Estimated by a model fitted to DFT

Nb (110) on top of Ga2Te5 (100); surrogate r2SCAN+rVV10 (remark: this method failed a lab check: work of separation); interfacial work of separation: 2.28 J m⁻²